Learned estimates of DFT results (not calculations)

Calculations on As2 Ba2 Ni1 in C2/m with ML-r2SCAN meta-GGA yield a plasma frequency of 1.99 eV.
With ML-r²SCAN+rVV10, we obtain for Ba1 Se4 Si1 Sr1 in P2_1/m (remark: without LO-TO splitting) a highest zone-center phonon of 440 cm⁻¹.
With ML-r²SCAN+rVV10, we obtain for Pm-3m TiRe(100) on Im-3m Fe(110) (remark: this method failed a lab check) a work of separation of 5.45 J/m².
Calculations on Ge2 Mg1 Pd4 Zn1 in P-1 with ML-r2SCAN meta-GGA yield a formation energy of -0.48 eV per atom.
Calculations on amorphous Hf49W41Zr10 oxynitride with 31% N with ML-r2SCAN meta-GGA (remark: a learned potential made the glass) yield a static dielectric constant of 19.9.
Calculations on Ag2 Br6 Tc1 in P-31m with ML-r2SCAN meta-GGA yield a formation energy of -0.51 eV per atom.
Calculations on F-43m ZnSe(110) on P63mc InN(10-10) with ML-r²SCAN+rVV10 with HSE06 band edges yield a valence offset (film less substrate) of 0.24 eV.
With ML-r²SCAN+rVV10, we obtain for cubic Ca3SnO(110) on an orthorhombic PbCl2(001) substrate (remark: this method failed a lab check) a work of separation of 1.10 J/m².
Calculations on Au1 Ir1 Nb1 Zn1 in P4mm with ML-r2SCAN meta-GGA yield a phonon-limited resistivity at 300 K of 15.7 μΩ cm.
With ML-r2SCAN meta-GGA, we obtain for Cu6 Ge2 Mg3 Se12 Si1 in Pm (at 300 K) an isotopically pure lattice thermal conductivity of 2.76 W/(m K).
Calculations on Fe3 Mn1 N4 in P4mm with ML-r2SCAN meta-GGA yield a bulk modulus of 147 GPa.
Calculations on Na2 O3 Si1 in Cmc2_1 (at 300 K) with ML-r2SCAN meta-GGA yield an isotopically pure lattice thermal conductivity of 5.6 W/(m K).
Calculations on amorphous Si60Y34Sc6 oxide with ML-HSE06 hybrid DFT (remark: a learned potential made the glass) yield a predicted gap with tail states of 5.80 eV.
Calculations on a film of monoclinic V2O5(001) on rhombohedral GaF3(01-12), fit 2 with ML-r²SCAN+rVV10 with HSE06 band edges yield a valence offset (film less substrate) of 2.73 eV.
With ML-r²SCAN with HSE06 band edges, we obtain for a H interstitial in C3 Sc4 in I-43d (remark: further charges may be stable) a transition level above valence band (+1/0) of 0.89 eV.
With ML-r2SCAN meta-GGA, we obtain for Cu1 La1 Zr2 in P4mm a predicted band gap of 0.00 eV.
Calculations on a film of tetragonal BaTiO3(110) on orthorhombic antiperovskite Sr3SiO(100) with ML-r²SCAN+rVV10 with HSE06 band edges yield a valence offset (film less substrate) of -3.48 eV.
With ML-r²SCAN+rVV10 with HSE06 band edges, we obtain for Pnma SrIn2O4(100) on P42/mnm SnO2(100) a valence offset (film less substrate) of 0.84 eV.
Calculations on Ba1 Ca1 Ga1 O6 Sb1 in R3 with ML-r²SCAN+rVV10 yield a shear modulus of 83 GPa.
With ML-r²SCAN+D3, we obtain for non-crystalline Ge48Si14Te12Se26 (at.%) (remark: a learned potential made the glass) a predicted gap without tail states of 1.26 eV.
With ML-r²SCAN+rVV10, we obtain for Rb2 Se4 Sr1 U1 in P2/m an electron effective mass of 3.8 electron masses.
With ML-r2SCAN meta-GGA, we obtain for a crystalline Zr3TiN4 gate on a-ZrO2, interfacial oxygen 2 nm⁻² (remark: a learned potential made the glass) a unrelaxed work of separation of 4.26 J/m².
Calculations on the a-Al0.6Ba0.4O1.3–GaN interface with ML-r²SCAN with hybrid band edges (remark: a learned potential made the glass; this method failed a lab check) yield an electron barrier of 2.01 eV.
Calculations on Y2ScTa2Ge4 in P21/c with ML-r2SCAN meta-GGA yield a shear modulus of 78 GPa.
Calculations on Ge1 Mg2 O4 in Fddd with ML-r2SCAN meta-GGA yield a static dielectric constant of 8.8.
With ML-r2SCAN meta-GGA, we obtain for the (001) surface of NbCuSi in Pnma a work function of 4.54 eV.
With ML-r2SCAN meta-GGA, we obtain for the (2 2 1) surface of B2 Pt1 Rh1 in Cmme a work function of 5.15 eV.
Calculations on the Ga2AsP(001)–MgAg interface with ML-r2SCAN meta-GGA yield an interface energy of 0.52 J/m².
With ML-PBEsol + SOC, we obtain for Hf1 In3 in I4/mmm a phonon-limited resistivity at 300 K of 15.1 μΩ cm.
Calculations on Fm-3m CdF2(111) on Pnma GeSe(100) with ML-r²SCAN+rVV10 with HSE06 band edges yield a valence offset (film less substrate) of -4.35 eV.
Calculations on cubic ZrRh3(110) on a cubic BAs(110) substrate with ML-r²SCAN+rVV10 (remark: this method failed a lab check) yield a work of separation of 3.41 J/m².
With ML-r²SCAN+rVV10, we obtain for Rb4Sn14Ge3Te24 in P-6 a formation energy of -0.36 eV per atom.